{"formula": "silver containing dissolved fluorine at 800 kelvin", "xc": "ML-r2SCAN", "grain boundary segregation free energy [eV]": -0.59}